A fitted model's guesses (not simulated directly):

InGaSiS (space group No. 111); ML-r2SCAN+rVV10; hole mass 0.43 m_e
monolayer GaSe on NbSe2; ML-r2SCAN+rVV10 with HSE06 band edges (remark: this method failed a lab check); electron barrier 2.16 eV
a-Hf0.88Lu0.12OxNy (N/(N+O) = 0.13); ML-r2SCAN+rVV10 (remark: a learned potential made the glass); Young's modulus 152 GPa
Zr2MgIn2C4 (space group P21/c); ML-DFT-r2SCAN; energy of formation -0.26 eV per atom